formula	space group	functional	result
Na₂UB₂O₇	C2/c	ML-r2SCAN shifted to the HSE06 gap	limiting efficiency of a 0.5-micrometre-thick solar cell based on the direct absorption spectrum 0.0 %
Sr₂VZn₄Ga₃	P-4m2	ML-r2SCAN meta-GGA	ρ0λ product 28.4 ×10⁻¹⁶ Ω m²